Surrogate-model predictions

ML-estimated r2SCAN+rVV10 gives Pnma MoO3(100) on Pnma LaGaO3(100) a work of separation of 0.66 J/m².
ML-estimated r2SCAN+rVV10 gives rhombohedral CaSnF6(01-12) on a hexagonal InGaO3(0001) substrate a work of separation of 0.95 J/m².